Predictions of a model fitted to DFT for possibly hypothetical materials (not first-principles results)

crystal, method, valence band offset ΔEv (positive if lower in the substrate) [eV]
CaMg2As2(0001) (P-3m1)/SiGe(110) (F-43m) heterostructure, ML-r2SCAN+rVV10 with HSE06 band edges, -0.5
LiB3O5(100) (Pna21)/ZnSnSb2(110) (I-42d) heterostructure, ML-r2SCAN+rVV10 with HSE06 band edges, -5.4
CdS(110) (F-43m)/ZrSe3(001) (P21/m) heterostructure, ML-r2SCAN+rVV10 with HSE06 band edges, -0.5
MgGeAs2(001) (I-42d)/PbZrO3(001) (Pbam) heterostructure, ML-r2SCAN+rVV10 with HSE06 band edges, 2.1